| compound | space group | method | result |
|---|---|---|---|
| AlCa2Cr2La | #65 | ML-DFT-r2SCAN | intraband plasma frequency 2.19 eV |
| Ag2Mn2Se6Ta | #12 | ML-DFT-r2SCAN | intraband plasma frequency 1.62 eV |
| Ag4Cr3LiS16Ta4 | #3 | ML-DFT-r2SCAN | intraband plasma frequency 0.96 eV |
| AuIr12Sc3 | #123 | ML-DFT-r2SCAN | intraband plasma frequency 4.94 eV |
| Ca4Cu3Ni | #25 | ML-DFT-r2SCAN | intraband plasma frequency 4.01 eV |
| TaCo4Al5 | P4/mmm | ML-DFT-r2SCAN | intraband plasma frequency 3.40 eV |
| NaS2Ta | #227 | ML-r2SCAN+rVV10, from the Fermi surface | mean intraband plasma frequency 2.30 eV |
| CuGa2Pt3SrTe4 | #10 | ML-DFT-r2SCAN | intraband plasma frequency 2.89 eV |
| Hf2NZr | #71 | ML-r2SCAN, from the Fermi surface | mean intraband plasma frequency 3.92 eV |
| Rh12Ti2Zn9Zr | #166 | ML-DFT-r2SCAN | intraband plasma frequency 3.99 eV |
| AsLa3S2 | #166 | ML-r2SCAN+rVV10 | intraband plasma frequency 4.29 eV |
| AlAu6Ta2 | #12 | ML-DFT-r2SCAN | intraband plasma frequency 3.94 eV |
| CoIr4Zr4 | #139 | ML-DFT-r2SCAN | intraband plasma frequency 3.56 eV |
| Fe2IrNi2 | #12 | ML-DFT-r2SCAN | intraband plasma frequency 4.39 eV |
| Co5Cu2Ge4 | #69 | ML-DFT-r2SCAN | intraband plasma frequency 2.97 eV |
| LaNO2Sc2 | #164 | ML-DFT-r2SCAN | intraband plasma frequency 4.41 eV |
| Y4AlGa4Ge4Pt7 | C2/m | ML-DFT-r2SCAN | intraband plasma frequency 4.00 eV |
| B4BeCr3GaSi6 | #155 | ML-DFT-r2SCAN | intraband plasma frequency 2.28 eV |
| Sc2AlSn3Rh2 | P-6m2 | ML-DFT-r2SCAN | intraband plasma frequency 3.47 eV |
| Rh3Si7Y | #167 | ML-DFT-r2SCAN | intraband plasma frequency 1.52 eV |
| CuGaMg | #63 | ML-r2SCAN, from the Fermi surface | mean intraband plasma frequency 6.09 eV |
| NaPd5Si2 | R-3m | ML-DFT-r2SCAN | intraband plasma frequency 4.73 eV |
| Y3Co8Zn | R3m | ML-DFT-r2SCAN | intraband plasma frequency 2.83 eV |
| BaIn3Pt2 | #12 | ML-r2SCAN+rVV10 | intraband plasma frequency 3.52 eV |
| MgSnZr2 | #11 | ML-DFT-r2SCAN | intraband plasma frequency 3.01 eV |
| GaSiZr6 | #139 | ML-DFT-r2SCAN | intraband plasma frequency 3.17 eV |
| TaZn4Ga3 | R-3m | ML-DFT-r2SCAN | intraband plasma frequency 4.89 eV |
| Hf2Pd3Sc | #123 | ML-DFT-r2SCAN | intraband plasma frequency 5.31 eV |
| Au4CoPd | #12 | ML-DFT-r2SCAN | intraband plasma frequency 5.04 eV |
| Ba10La2Zn3Sb2Au6 | P-1 | ML-DFT-r2SCAN | intraband plasma frequency 1.44 eV |
| AlCoCrIr | #216 | ML-DFT-r2SCAN | intraband plasma frequency 2.12 eV |
| In2N6NbTi3 | #99 | ML-DFT-r2SCAN | intraband plasma frequency 3.97 eV |